# Machine-learning estimates for materials that may not exist (not simulated directly)

We ran ML-RPBE on an ordered ThGe0.25Si1.75(010) slab (No. 2) and found that its adsorption energy of S by RPBE is -1.8 eV.
When a MgPdAs(10-12) slab (No. 194) is calculated with ML-r2SCAN, the adsorption energy of N by r2SCAN is 0.9 eV.
We ran ML-RPBE on a Mo2BIr(023) slab (No. 63) and found that its adsorption energy of H by RPBE is -0.7 eV.
When the (10-10) surface of Sr2MoRu3 (P63/mmc) is calculated with an ML model of the study of adsorption in HSE06+D4 (starting from r2SCAN's structures), the adsorption energy of S by HSE06+D4 is -3.3 eV.
When the (311) surface of thorium (Th) (No. 225) is calculated with an ML model of the study of adsorption in HSE06+D4 (starting from r2SCAN's structures), the adsorption energy of H by HSE06+D4 is -0.9 eV.
We ran ML-r2SCAN on a ScBi6Zn6(010) slab (No. 71) and found that its adsorption energy of N by r2SCAN is 0.6 eV.
When a Sc3Al2C(110) slab (No. 213) is calculated with ML-RPBE, the adsorption energy of H by RPBE is -1.0 eV.
When the (10-11) surface of Al3W2Os (P-3m1) is calculated with an ML model of the study of adsorption in HSE06+D4 (starting from r2SCAN's structures), the adsorption energy of H by HSE06+D4 is -1.0 eV.
When the (001) surface of ZrMn4Fe8 (I4/mmm) is calculated with ML-r2SCAN, the adsorption energy of H2O by r2SCAN is -0.8 eV.
We ran an ML model of the study of adsorption in HSE06 (starting from r2SCAN's structures) on a Zn4Te24Ir9Pd3(100) slab (No. 201) and found that its adsorption energy of NH3 by HSE06 is -0.9 eV.
We ran ML-r2SCAN on a FeAu3Al4(104) slab (No. 123) and found that its adsorption energy of H by r2SCAN is -0.3 eV.
When a ZnMnSe2(116) slab (No. 122) is calculated with an ML model of the study of adsorption in HSE06 (starting from r2SCAN+rVV10's structures), the adsorption energy of S by HSE06 is 0.7 eV.